Approximate values from a learned model for real and hypothetical materials (not calculations).

## Na(XeF2)2(PF6) (space group I4/mcm)
ML-r2SCAN+rVV10 results
predicted ∂E_g/∂(ln V): 0.8 eV

## Nb4W3Mo (space group C2/m)
ML-r2SCAN results
Poisson's ratio: 0.35

## double perovskite LiNd2IrO6
ML-r2SCAN results
second-order elastic constant C13: 86 GPa

## Zr5La3Sb (space group R-3m)
ML-r2SCAN results
predicted band-gap energy (incl. SOC): 0.0 eV

## YPO3 (space group R3m)
ML-r2SCAN results
constant-volume specific heat capacity at 298 K: 0.55 J/(g K)

## Mg2Zn3Sn6 (space group Cmcm)
ML-r2SCAN results
absorptive part of the interband relative permittivity at 3 eV: 14

## ZrAgZn4 (space group Pm-3m)
ML-r2SCAN results
bare conduction-electron plasma energy E_p: 4.6 eV

## CdSn2F4 (space group C2/c)
ML-r2SCAN results
predicted logarithmic volume derivative of the minimum direct bandgap: 2.7 eV

## Rb3Bi2Br9 (space group R-3c)
ML-r2SCAN+rVV10 shifted to the HSE06 gap results
constringence: 11

## TlFeCl4 (space group Pnna)
ML-r2SCAN+U+rVV10 results
largest on-site spin moment (sphere-integrated): 3.9 μB

## KRbSrCaSb2 (space group P-1)
ML-r2SCAN+rVV10 results
predicted minimum direct band gap with spin-orbit coupling: 1.6 eV

## Ni4CuGe (space group C2/m)
ML-r2SCAN results
absorptive part of the interband relative permittivity at 0.5 eV: 77

## La8Zn2Ga (space group C2/m)
ML-r2SCAN results
Debye temperature (Θ_D): 152 K

## NaCaAlN2 (space group P21/c)
ML-r2SCAN + spin-orbit coupling results
conduction-band spin-splitting constant α: 0.000 eV Å

## La2In3SnSb (space group P2)
ML-r2SCAN results
density of states at the Fermi energy: 0.42 per eV per atom

## LaLu2Ta4O13 (space group P-6)
ML-r2SCAN+U shifted to the HSE06 gap results
ideal solar conversion efficiency of a 0.5 micron thick PV cell without phonon-assisted absorption: 24 %